Crystal  Symmetry  Functional  Density [g/cc]
NaLiSc2Te4  R-3m  ML-r²SCAN+rVV10  4.82
LiLa2BiO6  P21/c  ML-r2SCAN  7.20
Sc2Ir2GeSi  Pmc21  ML-r2SCAN  9.8
GaF3  Fd-3m  ML-r2SCAN  3.89
MgCd2Be3Te6  Pna21  ML-r²SCAN+rVV10  5.21
RhInSb2  Immm  ML-r²SCAN+rVV10  8.13
Mg5Mn5Ni4Pt6  I41/amd  ML-r2SCAN  10.4
InSCl  Pmmn  ML-HSE06+D3  4.34
Mg2Ni2Ga  P42/mnm  ML-r2SCAN  5.18
Cd2TeO  Cm  ML-r²SCAN+rVV10  6.35
Ti5Fe2B8  P2/m  ML-r2SCAN  5.18
Ba3Ag2Sb4  C2/m  ML-r²SCAN+rVV10  6.27
MgB2CN2  P63/mmc  ML-PBEsol  2.50
CuGa2Te4  I-42m  ML-r2SCAN  5.72
PdSn2O6  P42/mnm  ML-HSE06  7.06
CsNpF6  R-3m  ML-r²SCAN+U  4.75